crystal & space group & functional & high-frequency dielectric constant \\
\hline
MnAs2F12 & P-1 & ML-HSE & 2.05 \\
SrLaMgNbO6 & Pc & ML-r²SCAN & 4.36 \\